Compound & Space group & Theory & Result \\
\hline
BeLa$_3$S$_7$V & P6$_3$, #173 & ML-HSE06, on the structure from r2SCAN+rVV10 & ion-clamped dielectric constant from the HSE06 hybrid functional 6.61 \\
O$_6$SbSn$_2$Ta & Fm$\bar{3}$m, #225 & ML-DFT (r2SCAN) & r2SCAN high-frequency relative permittivity 7.43 \\
KGe2N3 & Cmc21 & ML-DFT (r2SCAN) & r2SCAN high-frequency relative permittivity 4.79 \\
CoINaO$_6$ & P312, #149 & ML-DFT (r2SCAN) & electronic dielectric constant 4.62 \\
AsBaS$_3$ & P2$_1$/c, #14 & ML-hybrid DFT (HSE06) & electronic dielectric constant 4.65 \\
AlSbSeZn & R3m, #160 & ML-DFT (r2SCAN) & r2SCAN high-frequency relative permittivity 8.2 \\
ClLi$_3$O$_4$W & C2, #5 & ML-hybrid DFT (HSE06) & electronic dielectric constant 2.75 \\
Cs10Rb2TiHg5Sn3S4 & P1 & ML-DFT (r2SCAN) & r2SCAN high-frequency relative permittivity 5.75 \\
LiCa2Al(CN2)4 & Pnma & ML-r2SCANh & electronic dielectric constant 3.17 \\
CuS$_2$Sb & C2/m, #12 & ML-hybrid DFT (HSE06) & electronic dielectric constant 10.8 \\
GeHfO$_6$Zn$_2$ & P$\bar{1}$, #2 & ML-r2SCANh & electronic dielectric constant 3.75 \\
B$_6$MoO$_{44}$P$_8$Sr$_9$Zr$_2$ & P$\bar{1}$, #2 & ML-HSE06, on the structure from r2SCAN & ion-clamped dielectric constant from the HSE06 hybrid functional 2.86 \\